Estimates, from a fitted model

# ML-estimated modulus of rigidity [GPa]
Ba2NiTl6 is 16.4
CuNb [Im-3m] is 53
NiFeMn is 61
HfTi2 is 44.4
Hg3WBa2O7 is 22.4
BrBiTa is 16.9
MnCNi3 is 68
As4Se5 is 11.0